# ML estimates for possibly hypothetical materials (not calculations)

TiIr₃(110) on top of NdNbO₄(010) by ML-r2SCAN+rVV10 (remark: this method failed a lab check) => W_sep 1.68 J m-2
P213 RhSi(100) on Fm-3m KF(100) by ML-r2SCAN+rVV10 (remark: this method failed a lab check) => W_sep 0.48 J m-2
P63/mmc K3As(10-10) on 6H SiC(0001)A, fit 3 by ML-r2SCAN+rVV10 (remark: this method failed a lab check) => W_sep 1.49 J m-2
I4/mcm Co2B(110) on I23 Bi12SiO20(100), fit 3 by ML-r2SCAN+rVV10 (remark: this method failed a lab check) => W_sep 1.92 J m-2
V₅Si₃(110) on top of InGaAs₂(100) [zincblende (110)] by ML-r2SCAN+rVV10 (remark: this method failed a lab check) => W_sep 2.52 J m-2
I-4 Cu2ZnSnS4(100) on Pnma Cr3C(001) by ML-r2SCAN+rVV10 (remark: this method failed a lab check) => W_sep 3.55 J m-2
I4/mmm MoSi2(110) on I4/mcm CuAl2(110) by ML-r2SCAN+rVV10 (remark: this method failed a lab check) => W_sep 2.84 J m-2
GeF₂(101) on top of hexagonal C(0001) by ML-r2SCAN+rVV10 (remark: this method failed a lab check) => W_sep 0.25 J m-2
Y₂C(0001) on top of InP(110) by ML-r2SCAN+rVV10 (remark: this method failed a lab check) => W_sep 2.32 J m-2
SrCu₂O₂(100) on top of Rh(111) by ML-r2SCAN+rVV10 (remark: this method failed a lab check) => W_sep 2.01 J m-2
Ni₃Sn₄(100) on top of NdAlO₃(011̄2) by ML-r2SCAN+rVV10 (remark: this method failed a lab check) => W_sep 1.69 J m-2
CaSe(100) on top of Ag₂SO₄(011) by ML-r2SCAN+rVV10 (remark: this method failed a lab check) => W_sep 0.91 J m-2
I4/mmm NbGa3(101) on P63mc ZnO(10-10) by ML-r2SCAN+rVV10 (remark: this method failed a lab check) => W_sep 1.87 J m-2
RuO₂(100) on top of HfRu(100), lattice match 2 by ML-r2SCAN+rVV10 (remark: this method failed a lab check) => W_sep 5.58 J m-2
CdP₂(100) on top of Mg₂Si(111) by ML-r2SCAN+rVV10 (remark: this method failed a lab check) => W_sep 0.82 J m-2
Pnma SnSe(100) on P4/nmm SnO(001) by ML-r2SCAN+rVV10 (remark: this method failed a lab check) => W_sep 0.32 J m-2